Estimated by a model fitted to DFT

P6/mmm ZrB2(0001) on Fm-3m K2Te(110) / ML-estimated r2SCAN+rVV10 (remark: this method failed a lab check: work of separation) / work of separation: 1.02 J/m^2